* Al1 Ni5 Zn4 (P4/mmm): ML-r2SCAN shear modulus of elasticity 65 GPa
* Hf2 Mg4 O7 Se1 (Imma): ML-r2SCAN shear modulus of elasticity 72 GPa
* Au2 Ba3 Pd7 (R3̄m): ML-PBEsol shear modulus of elasticity 35.3 GPa
* B2 Na1 O6 V1 (Cmc2₁): ML-r2SCAN shear modulus of elasticity 27.4 GPa